Ge2 Mg1 Ni1 O6 in R3, (0001) facet; ML-r2SCAN; E_vac − E_VBM 5.41 eV
Ba3 Ge8 N4 O10 in Pca2₁, (001) facet; ML-r2SCAN; E_vac − E_VBM 4.49 eV
Ac1 In3 S6 in P2₁/m, (10-1) facet; ML-r2SCAN; E_vac − E_VBM 6.16 eV
Al2 As1 Sb1 in P-4m2, (114) facet; ML-r2SCAN; E_vac − E_VBM 5.26 eV